## BaPb2S3O12 in P1, #1, calculated at 300 K
ML-r2SCAN meta-GGA results
coherences' conductivity κ_C as a percentage of total lattice thermal conductivity: 43.2

## AlCd2CuTe4 in I-42m, #121, calculated at 300 K
ML-r²SCAN+rVV10 results
coherences' conductivity κ_C as a percentage of total lattice thermal conductivity: 1.8